Zr3GeO8 [#21], V_O defect, Δμ at the growth limit of lowest defect ΔHf by ML-r2SCAN with HSE06 band edges (remark: further charges may be stable) => formation energy with the Fermi level at midgap 1.26 eV
indium monoarsenide [#216], Pd_In defect by an ML model of the study of a defect (r2SCAN+rVV10, against HSE06's band edges) (remark: further charges may be stable) => defect formation energy E_f (EF at midgap, most favorable chemical potentials) 2.15 eV
TiSnO4 [#8], Sb_Sn defect, Δμ at the growth limit of lowest defect ΔHf by ML-r2SCAN with HSE06 band edges (remark: further charges may be stable) => formation energy with the Fermi level at midgap -1.18 eV
SiSn3Ge3C2S18 [#14], V_Sn defect, Δμ at the growth limit of lowest defect ΔHf by ML-r2SCAN+rVV10 with HSE06 band edges (remark: further charges may be stable) => formation energy with the Fermi level at midgap 1.37 eV